These calculated values have been blurred a little, so none is exact

Crystal & Symmetry & Case & Method & Remark & Result \\
\hline
monoclinic HfO2 & P21/c & Mg on Hf's site next to Sc on Hf's site & approximate hybrid DFT (HSE06) & - & pair binding energy (Fermi level in the middle of the gap, > 0 is attractive) -0.3 eV \\
low quartz (SiO$_2$) & - & F$_{\mathrm{O}}$–C$_{\mathrm{Si}}$ pair & approximate hybrid DFT (HSE06) & - & pair binding energy ((C$_{\mathrm{Si}}$-F$_{\mathrm{O}}$)$^{-}$ from C$_{\mathrm{Si}}^{0}$ + F$_{\mathrm{O}}^{-}$, > 0 is attractive) 1.22 eV \\
monoclinic HfZrO$_4$ & #7 & Ti$_{\mathrm{Hf}}$–N$_{\mathrm{O}}$ pair, ordered arrangement of the alloy atoms & approximate hybrid DFT (HSE06) & - & pair binding energy ((N$_{\mathrm{O}}$-Ti$_{\mathrm{Hf}}$)$^{-}$ from N$_{\mathrm{O}}^{-}$ + Ti$_{\mathrm{Hf}}^{0}$, > 0 is attractive) 0.37 eV \\
monoclinic ZrO2 & P21/c & Sc on Zr's site next to Si on Zr's site & approximate hybrid DFT (HSE06) & - & pair binding energy ((Sc$_{\mathrm{Zr}}$-Si$_{\mathrm{Zr}}$)$^{0}$ from Sc$_{\mathrm{Zr}}^{-}$ + Si$_{\mathrm{Zr}}^{+}$, > 0 is attractive) 0.24 eV \\
rhombohedral LaAlO$_3$ & - & point defect N$_{\mathrm{O}}$ & approximate hybrid DFT (HSE06) & - & (0/−) level relative to the valence band maximum 2.11 eV \\
c-Si & - & O$_{\mathrm{i}}$–Pt$_{\mathrm{Si}}$ pair & approximate hybrid DFT (HSE06) & - & (+/0) level relative to the valence band maximum 0.45 eV \\
2H-MoS$_2$ & - & Cl$_{\mathrm{S}}$–C$_{\mathrm{S}}$ pair & approximate hybrid DFT (HSE06) & - & pair binding energy ((C$_{\mathrm{S}}$-Cl$_{\mathrm{S}}$)$^{0}$ from C$_{\mathrm{S}}^{-}$ + Cl$_{\mathrm{S}}^{+}$, > 0 is attractive) 0.6 eV \\
theta-Al2O3 & C2/m & Si on Al's site next to a vacancy of Al & approximate hybrid DFT (HSE06) & the host may rearrange around Si_Al–v_Al(0) & pair binding energy (neutral pair from neutral constituents, > 0 is attractive) 5.35 eV \\